Estimates for ideal, clean interfaces

a film of CoAl(111) on NbAs(101) was studied in ML-estimated r2SCAN+rVV10, where its W_sep equals 3.69 J/m².

Mg(0001)/SiC(10−10) (4H structure) was studied in ML-estimated r2SCAN+rVV10 (remark: this method failed its lab check), where its W_sep equals 2.4 J/m².

Within ML-estimated r2SCAN+rVV10, C2/m Nb2Se(001) on Pm-3m CoAl(110) is found to have a W_sep of 1.79 J/m².

Im-3m Fe(100) on P6/mmm AlB2(10-12) was studied in ML-estimated r2SCAN+rVV10, where its W_sep equals 3.85 J/m².

a film of Li(111) on ScB2(10-11) was studied in ML-estimated r2SCAN+rVV10, where its W_sep equals 2.04 J/m².

Within ML-estimated r2SCAN+rVV10, a film of Ag(100) on Y2C(10-14) is found to have a W_sep of 1.78 J/m².

Within ML-estimated r2SCAN+rVV10, a film of Ti3AlN(100) on KAuO2(010) (remark: this method failed a lab check: work of separation) is found to have a W_sep of 0.32 J/m².

a film of Ti3AlC(100) on Ba2NF(10-14) was studied in ML-estimated r2SCAN+rVV10 (remark: this method failed a lab check: work of separation), where its W_sep equals 1.92 J/m².